Estimates for ideal, clean interfaces

With ML-r2SCAN+rVV10, we obtain for R-3m NaHF2 (01-12) with a P6222 NbSi2 (0001) overlayer (remark: this method failed a lab check: work of separation) an interface separation energy of 0.81 J/m2. Calculations on P-3m1 MgCl2 (0001) with a P-3m1 PdTe2 (0001) overlayer with ML-r2SCAN+rVV10 (remark: this method failed a lab check: work of separation) yield an interface separation energy of 0.17 J/m2. With ML-r2SCAN+rVV10, we obtain for P-3m1 SrZn2As2 (10-11) with an I4/mmm Sr3Ti2O7 (001) overlayer an interface separation energy of 0.56 J/m2. With ML-r2SCAN+rVV10, we obtain for Fd-3m LaRh2 (110) with a P-421c Pd4Se (001) overlayer an interface separation energy of 3.9 J/m2. With ML-r2SCAN+rVV10, we obtain for P42/mnm ZnF2 (100) with a Pbam Y4C5 (010) overlayer (remark: this method failed a lab check: work of separation) an interface separation energy of 2.42 J/m2. With ML-r2SCAN+rVV10, we obtain for I4/mmm Ba2PbO4 (001) with a Fm-3m Au (100) overlayer (remark: this method failed a lab check: work of separation) an interface separation energy of 0.89 J/m2. Calculations on the K (110)–ilmenite-type ZnTiO3 (10−14) interface with ML-r2SCAN+rVV10 (remark: this method failed a lab check: a work of adhesion's change between two substrates) yield a work of interfacial separation per unit area of 0.93 J/m2. Calculations on Fm-3m Ni (100) with a Fm-3m ZrN (100) overlayer with ML-r2SCAN+rVV10 yield an interface separation energy of 2.96 J/m2.